Predictions of a model fitted to DFT (not calculations):

| Compound | Space group | Functional | Remark | Result |
|---|---|---|---|---|
| Mn6ZnGe | No. 187 | ML-r2SCAN | - | ΔH_f -0.06 eV/atom |
| non-crystalline Ga10Ge55S35 | - | ML-r2SCAN+D3 | a learned potential made the glass | energy of formation per atom -0.18 eV/atom |
| non-crystalline (In2O3)0.222(SnO2)0.375(Al2O3)0.167(HfO2)0.236 | - | ML-r2SCAN | a learned potential made the glass | static relative permittivity ε_r 14.6 |
| KCuP2S6 | No. 140 | ML-r2SCAN+rVV10 | - | average linear thermal expansivity at T = 300 K 26.0 ×10⁻⁶ K⁻¹ |
| Li2MgAlF7 | Imma | ML-r2SCAN | - | predicted band gap E_g 7.71 eV |
| Cu2Ti3O7 | No. 14 | ML-HSE06 | - | predicted band gap E_g 2.40 eV |
| β-Ga2O3/β-(AlxGa1−x)2O3 (x = 0.75) on a (001) β-In0.25Ga1.75O3 substrate | - | an ML model of a dielectric-dependent hybrid+SOC | this method failed a lab check | conduction band offset E_c(β-Al1.5Ga0.5O3) − E_c(β-Ga2O3) 1.21 eV |
| Sr6Zn3Cu12Ni5Ge12 | No. 1 | ML-r2SCAN | - | G 40.2 GPa |